Crystal  Space group  System  Method  Remark  Result
Al2SiO5  P-1  H interstitial (H_i)  an ML model of the study of a defect (r2SCAN, against HSE06's band edges)  further charges may be stable  defect's formation energy in mid-gap, under the growth that favours it 1.95 eV
TiInCo16Si3Pd3  Cm  -  ML-r²SCAN  -  formation energy -0.14 eV per atom
a-SiO2 with a V3Nb overlayer  -  -  ML-r²SCAN  a learned potential made the glass  unrelaxed work of separation 2.51 J/m²
amorphous Si55Zr30B15 oxide  -  -  ML-r2SCAN+rVV10  a learned potential made the glass  Young's modulus 67 GPa
YSnPt7  P4/mmm  -  ML-r²SCAN  -  shear modulus 73 GPa
amorphous Ge12S57Te31  -  -  ML-r2SCAN+D3  a learned potential made the glass  formation energy -0.03 eV/atom
Ag4TiSr2GeO8  C2  (201)-oriented surface  ML-r2SCAN+rVV10  -  surface energy 0.96 J/m²
amorphous 65SiO2-25Y2O3-10ZrO2 (mol%)  -  -  ML-r2SCAN+rVV10  a learned potential made the glass  formation energy -3.39 eV/atom